Formula; Symmetry; Functional; Estimated least direct gap slope with log volume [eV]
Ga2O7SiSr2; P21, no. 4; ML-DFT (r2SCAN); -3.72
thallium selenide Tl2Se3; Cmc21, no. 36; ML-r2SCAN+rVV10; 1.16
ordered Rb0.5Li0.5NH2SO3; P-1, no. 2; ML-DFT (r2SCAN); -3.97
KGaAs4; I23; ML-r2SCAN+rVV10; -1.12